Output of a DFT surrogate (not calculations).

Calculations on Ba and In on each other's sites in BaRu2In9 in P6/mmm (charge: 0) with ML-DFT (r2SCAN) yield an energy to exchange two nearby atoms of 2.07 eV.